Estimated by a model fitted to DFT

Compound  Theory  Remark  Result
film of Al(110) on Ta2C(01-11)  ML-estimated r2SCAN+rVV10  -  work of interfacial separation 3.1 J m⁻²
film of tetragonal BaTiO3(110) on TbNiSb(110)  ML-estimated r2SCAN+rVV10  -  work of interfacial separation 1.5 J m⁻²
Tl(0001) coating on rock salt-type TaN(001)  ML-estimated r2SCAN+rVV10  this method has passed no lab check, and failed one on pairs that react  work of separation (WoS) 1.1 J m⁻²
film of NbIr3(111) on Ti2GaN(0001)  ML-estimated r2SCAN+rVV10  -  work of interfacial separation 5.8 J m⁻²
film of MgPSe3(0001) on SnF3(111)  ML-estimated r2SCAN+rVV10  -  work of interfacial separation 0.2 J m⁻²
film of Pd2Ge(10-10) on hexagonal Co(10-11)  ML-estimated r2SCAN+rVV10  -  work of interfacial separation 3.4 J m⁻²
film of ThN(110) on CoSi(110)  ML-estimated r2SCAN+rVV10  -  work of interfacial separation 2.5 J m⁻²
film of Nb3B4(101) on Sr2SnS4(010)  ML-estimated r2SCAN+rVV10  this method failed a lab check: work of separation  work of interfacial separation 2.2 J m⁻²
Pmmn Cu3Al(100) on R-3m Sb2Te3(0001)  ML-estimated r2SCAN+rVV10  this method failed a lab check: work of separation  work of interfacial separation 0.7 J m⁻²
film of YbIn(111) on NbBO4(110)  ML-estimated r2SCAN+rVV10  this method failed a lab check: work of separation  work of interfacial separation 1.7 J m⁻²
film of Ti3Ge(110) on ScTaO4(110)  ML-estimated r2SCAN+rVV10  this method failed a lab check: work of separation  work of interfacial separation 1.8 J m⁻²
film of TiB2(10-11) on Pt2B(0001)  ML-estimated r2SCAN+rVV10  -  work of interfacial separation 3.8 J m⁻²
film of NaErS2(10-14) on Si3Ge(110) [diamond structure (100)]  ML-estimated r2SCAN+rVV10  -  work of interfacial separation 0.9 J m⁻²
film of TaC(100) on CuTe(001)  ML-estimated r2SCAN+rVV10  -  work of interfacial separation 0.9 J m⁻²
film of Ni3Ge(111) on Ni3P(110)  ML-estimated r2SCAN+rVV10  -  work of interfacial separation 3.2 J m⁻²
film of Ir2Si(001) on CuAlSe2(110)  ML-estimated r2SCAN+rVV10  this method failed a lab check: work of separation  work of interfacial separation 2 J m⁻²
film of IrO2(100) on PdAs2(100)  ML-estimated r2SCAN+rVV10  -  work of interfacial separation 2.1 J m⁻²
film of Mo2C(111) on BaNiF6(10-10)  ML-estimated r2SCAN+rVV10  this method failed a lab check: work of separation  work of interfacial separation 2.8 J m⁻²
film of Li(110) on Ti2N(111)  ML-estimated r2SCAN+rVV10  -  work of interfacial separation 2 J m⁻²
Fddd TiGe2(111) on Pm-3n V3Sb(100)  ML-estimated r2SCAN+rVV10  -  work of interfacial separation 3.3 J m⁻²
Pt(001) coating on Ti-ended Ti2AlN(0001)  ML-estimated r2SCAN+rVV10  this method has passed no lab check, and failed one on pairs that react  work of separation (WoS) 6.7 J m⁻²
film of Ag2F(10-10) on Gd2BiO2(001)  ML-estimated r2SCAN+rVV10  -  work of interfacial separation 3.2 J m⁻²
P63/mcm Hf5Al3N(10-10) on Pm-3m TbMg(100)  ML-estimated r2SCAN+rVV10  -  work of interfacial separation 2.5 J m⁻²
Fm-3m SrO(100) on I-42m Cu2ZnGeSe4(001)  ML-estimated r2SCAN+rVV10  -  work of interfacial separation 0.7 J m⁻²